Surrogate-model predictions

When a nearest-neighbor pair of W in place of one Zr atom and Re on the Zr site in monoclinic ZrO2 is calculated with ML-estimated HSE06, the stabilization energy of the pair in Re_Zr(-1) + W_Zr(-1) → Re_Zr–W_Zr(-2) is 0.33 eV.
We ran ML-estimated HSE06 on a silver atom occupying a scandium site next to a Ga_Sc substitution in C-type Sc2O3 and found that its binding energy (positive if they attract) (Ag_Sc(+1) + Ga_Sc(+1) → Ag_Sc–Ga_Sc(+2)) is 0.27 eV.
We ran ML-estimated HSE06 on Al on Si's site next to C on Si's site in zinc-blende SiGe (an ordered alloy) and found that its pair binding energy at total charge -1 is 0.08 eV.
When Lu on Hf's site next to Si on Hf's site in ferroelectric orthorhombic HfO2 is calculated with ML-predicted HSE06, the binding energy of the complex formed via Lu_Hf(-1) + Si_Hf(0) → Lu_Hf–Si_Hf(-1) is 0.28 eV.
We ran surrogate HSE06 on the Nb-on-Al substitution in the first coordination shell of the Ge_Al substitutional defect in alpha-Al2O3 [R-3c] and found that its binding energy (attraction positive) for Ge_Al(-1) + Nb_Al(-2) → Ge_Al–Nb_Al(-3) is 0.64 eV.
When the Be_Y-S_O complex in C-type Y2O3 is calculated with estimated HSE06 (remark: shallow levels aren't counted), the transition level for +1/-1 relative to the VBM is 2.34 eV.
We ran surrogate HSE06 on N occupying one Te site in the first coordination shell of Cd substituting for Zn in ZnTe [F-43m] and found that its Fermi-level-dependent binding energy at mid-gap is 0.26 eV.
When a calcium atom occupying a lanthanum site paired with substitutional tantalum on the lanthanum sublattice in rhombohedral LaAlO3 [R-3c] is calculated with ML-estimated HSE06, the binding energy at E_F = the conduction band's bottom is -0.14 eV.
We ran ML-predicted HSE06 on Sb replacing an Al atom next to a Na interstitial in wurtzite AlN (remark: shallow levels aren't counted) and found that its ε(+3/+1) above the valence band maximum is 2.89 eV.
We ran ML-estimated HSE06 on the Au_C-Cl_C complex in zinc-blende SiC and found that its defect-pair binding energy for Au_C(-2) + Cl_C(+1) → Au_C–Cl_C(-1) is 2.47 eV.
When O on Zn's site next to Sn on Zn's site in wurtzite ZnO is calculated with ML-estimated HSE06, the binding energy (positive if they attract) (Fermi level at the valence band's top) is -1.1 eV.
When Na on Si's site next to interstitial C in α-quartz SiO2 is calculated with ML-estimated HSE06 (remark: shallow levels aren't counted), the thermodynamic charge transition level (-1/-2) from the valence band is 4.82 eV.
When Au migration by the vacancy mechanism in TiC [Fm-3m] (rock-salt, on Ti's site, paired with a vacancy of Ti) is calculated with estimated r2SCAN, the migration barrier is 5.24 eV.
When one Li atom in place of a host Be atom paired with N on the O sublattice at nearest-neighbour distance in wurtzite BeO is calculated with ML-HSE06, the binding energy (positive if they attract) (Li_Be(0) + N_O(+3) → Li_Be–N_O(+3)) is 2.53 eV.
When the Sn_Si-V_Si pair in beta-Si3N4 [P63/m] is calculated with estimated HSE06, the energy gain upon Sn_Si(0) + v_Si(0) + h⁺ → Sn_Si–v_Si(+1) is 1.29 eV.
When a nearest-neighbor pair of Ti in place of one B atom and Hf substituting for B in cubic BN is calculated with ML-HSE06, the binding energy (positive if they attract) (Hf_B(0) + Ti_B(-1) → Hf_B–Ti_B(-1)) is 1.75 eV.